Approximate values: calculated results with some random noise added.

The approximate DFT (r2SCAN) value of the CBO (In0.5Al0.5P − In0.5Ga0.5P) for the junction between the In0.5Al0.5P layer and the underlying (001)-oriented In0.5Ga0.5P is 0.3 eV.
The approximate DFT (r2SCAN) data give the Gibbs energy of GB segregation for the Li impurity in Ti at T = 550 K as about 0.0 eV.
The impurity energy at the interface relative to the Ge interior obtained with approximate DFT (r2SCAN) for substitutional Ga on Ge or Si sites at the Ge/Si0.25Ge0.75(001) interface (sheet concentration of 1.59×10¹⁴ atoms/cm²) (remark: the alloy is an ordered stand-in) is about 0.1 eV.
In the approximate hybrid DFT (HSE06) description of Au hopping between interstitial positions in rutile titania (P42/mnm, q=+3) (remark: The test that the top is a first-order saddle didn't settle), the ΔE_m ([0 0 1] direction) is 1.54 eV.
Applied to the Ca-Sc pair (CaGa–ScGa) in hexagonal gallium(III) nitride, approximate DFT (r2SCAN) gives the lowest total energy found for defects 4.5 Å apart minus that of the nearest pair in the -1 charge state as about -0.13 eV.
